{"formula": "CaNaGa", "sg": "P42/nmc", "xc": "ML-r2SCAN+rVV10", "predicted band-gap energy [eV]": 0.00}
{"formula": "SrBi2S4", "sg": "Imma", "xc": "ML-DFT-r2SCAN", "predicted band-gap energy [eV]": 1.48}